Output of a DFT surrogate for known or invented materials (not simulated directly):

Y9SnGe2Te7 [Cmcm] was studied in ML-r2SCAN+rVV10, where its N(EF) equals 0.30 per eV per atom.
Within ML-r2SCAN + spin-orbit coupling, Nd2InRuS2I8 [C2, #5] is found to have a coefficient α of the linear-in-k spin splitting in the conduction band of 0.093 eV Å.
Within ML-r2SCAN, Mg8N4Se [Pm, #6] (temperature: 300 K) is found to have a lattice component of thermal conductivity (κl) of 4 W m⁻¹ K⁻¹.
intermetallic MoZn15 [Amm2, #38] was studied in ML-r2SCAN, where its highest magnetic moment on any atom equals 0.7 μB.
HoOF [Pbca, #61] was studied in ML-r2SCAN, where its Fröhlich polaron coupling constant for holes equals 6.
Within ML-r2SCAN+rVV10 and r2SCAN, WTcSe2S2 [P-3m1, #164] is found to have an effective mass of the electron polaron of 0.7 m_e.
Ba5Zn2Si2 (barium zinc silicide) [Ima2, #46] was studied in ML-r2SCAN, where its cohesive energy Ec equals 2.8 eV per atom.
Mg6Ge5 [R-3c] was studied in ML-r2SCAN, where its TD derived from the average phonon frequency equals 330 K.
Within ML-r2SCAN+rVV10 and r2SCAN, KSi3As3 [Pbam, #55] is found to have an average energy of the polar longitudinal-optic modes of 20 meV.
Within ML-r2SCAN, BiIn2Se4I [Pnma, #62] is found to have an Eg (r2SCAN, no SOC) of 1.8 eV.
Within ML-r2SCAN+rVV10 shifted to the HSE06 gap, Rb6Si2Ni3As7 [Cmcm, #63] is found to have a direct optical absorption coefficient α at λ = 589 nm of 14 per μm.
Within ML-r2SCAN, intermetallic YRhCuAl2 [I4mm, #107] is found to have a reflectance (λ = 450 nm) of 49 %.
Within ML-r2SCAN+rVV10 shifted to the HSE06 gap, C16H14Zr4O4 [P-1] is found to have a zero-frequency electronic refractive index of 2.0.
Within ML-HSEsol, Mg8Zn8Sn7Ge9AsN31 [P1, #1] is found to have a magnetization M of 0.00 Bohr magnetons per atom.
Cs4CuSbPS8 [P1, #1] was studied in ML-r2SCAN+rVV10 shifted to the HSE06 gap, where its direct absorption onset at α = 10 μm⁻¹ equals 3.2 eV.
In7OsNb8S32 (indium osmium niobium sulfide) [P-1, #2] was studied in ML-r2SCAN, where its highest magnetic moment on any atom equals 0.4 μB.
LaFe2GeO6 [C2, #5] was studied in ML-HSE06, where its below-gap reflectance equals 0.13.
La6SbP3S2 [C2/m, #12] was studied in ML-r2SCAN+rVV10, where its min. plasma freq. equals 3.3 eV.
CsRb3Hf2Ag4Se2S6 [P-1, #2] was studied in ML-r2SCAN+rVV10 shifted to the HSE06 gap, where its refractive-index anisotropy at 589 nm equals 0.09.
Ni2GaTeS4 [P1, #1] was studied in ML-r2SCAN+rVV10, where its DOS at the Fermi level equals 0.16 per eV per atom.
intermetallic MnAu4 [P3m1, #156] was studied in ML-r2SCAN, where its Pugh's ratio B/G equals 5.1.
Fr3B12O4N10 [P-42m, #111] was studied in ML-r2SCAN+rVV10, where its cohesive energy Ec equals 6.4 eV per atom.
Within ML-r2SCAN+rVV10, HfS (hafnium sulfide) [P63/mmc, #194] is found to have an atomic volume of 17 Å3/atom.
ZrSn2Te4 (zirconium tin telluride) [Pbam, #55] was studied in ML-r2SCAN+rVV10, where its energy separation to the next conduction band equals 0.0 eV.
Hf3TaCu2 [P4/mmm] was studied in ML-r2SCAN, where its reflectance at the local minimum of the reflection spectrum equals 41 %.
Within ML-r2SCAN, Ca2Au6SnBi [C2/m] is found to have an unscreened free-electron (Drude) plasma energy of 4.2 eV.
Y4InC2Bi [P-6m2, #187] was studied in ML-r2SCAN, where its cohesive energy Ec equals 5.2 eV per atom.
K2Na2Sm4Nb2O13 [C2/c, #15] was studied in ML-r2SCAN shifted to the HSE06 gap, where its Abbe no. equals 38.
HfGeTe3 [Pnma, #62] was studied in ML-r2SCAN, where its Eg (r2SCAN, no SOC) equals 0.4 eV.
Within ML-r2SCAN + spin-orbit coupling, Fr3PS3 [R3m, #160] is found to have a valence-band spin splitting of 0.9 meV.
Within ML-r2SCAN, intermetallic HfZr5Al2 [Pbam, #55] is found to have an interband part of Im ε(ω) at a photon energy of 0.5 eV of 81.
YF3 (yttrium fluoride) [P63/m, #176] was studied in ML-r2SCAN, where its transverse elastic wave velocity vt equals 3.1 km/s.